Estimates, from a fitted model

Thanks — so Ge4SiN4 (P63mc) has an ML-estimated hardness of 1400 HV, right?